Surrogate-model predictions

According to estimated HSE06, In on Zr's site next to Y on Hf's site in HfZrO4 in Pc (an ordered alloy) (remark: shallow levels aren't counted) has a (0/-2) level measured from the valence band maximum of 1.09 eV.